Estimates, from a fitted model

# ML-estimated electron effective mass [m₀]; ML-estimated volume per atom [Å³ per atom]; ML-estimated compression modulus [GPa]; ML-estimated band-gap energy [eV]
Pt0.01Si0.99 0.303, 20.0, 100, 1.1
Pb0.98Eu0.02Te 0.057, 33.3, 41, 0.35
Si0.99Ge0.01 0.291, 20.1, 90, 1.1
TbSeI 0.88, 34.4, 24, 2.8
Cd<sub>1.058</sub>Zn<sub>0.092</sub>In<sub>1.7</sub>Sn<sub>0.15</sub>O<sub>4</sub> 0.216, 13.29, 160, 3.1
Dy<sub>2</sub>Si<sub>2</sub>Te<sub>4</sub>SO<sub>18</sub> 1.81, 13.84, 57, 4.5
KSb<sub>4</sub>BrO<sub>6</sub> 0.72, 19.61, 28, 3.0
C<sub>2</sub>O<sub>2</sub>NI<sub>0.25</sub>Br<sub>0.75</sub> 3.42, 18.44, 9, 4.2
SbI 0.221, 37.5, 17, 0.9
Fe<sub>2</sub>HgSe<sub>4</sub> 1.09, 23.0, 34, 0.55
Cd2Si 0.155, 21.9, 63, 0.51
Sr0.99La0.01SnO3 (Pnma) 0.392, 13.11, 160, 4.3
GaP<sub>0.08</sub>As<sub>0.92</sub> 0.060, 22.5, 75, 1.5
K2PrCl5O20 2.35, 14.68, 23, 7.4
TaN<sub>2</sub> 0.53, 9.78, 350, 1.6
EuBe2As2 0.474, 18.59, 65, 1.0
In<sub>0.798</sub>Dy<sub>0.042</sub>Te 0.313, 32.2, 30, 0.58
RbHgAs 0.0499, 31.6, 29, 0.17
Pr<sub>2</sub>CdSeO<sub>6</sub> 1.08, 14.64, 100, 4.0
Bi<sub>1.95</sub>As<sub>0.05</sub>Se<sub>3</sub> (R-3m) 0.128, 28.2, 42, 0.33
Li3TbSeCl4 0.91, 21.4, 31, 4.1
KIn<sub>5</sub>O<sub>8</sub> (Fd-3m) 0.244, 13.70, 140, 3.2
Pb<sub>0.99</sub>Eu<sub>0.01</sub>Te 0.055, 33.3, 41, 0.33
Cd<sub>1.42</sub>Mg<sub>0.03</sub>In<sub>1.1</sub>Sn<sub>0.45</sub>O<sub>4</sub> 0.197, 12.86, 160, 2.9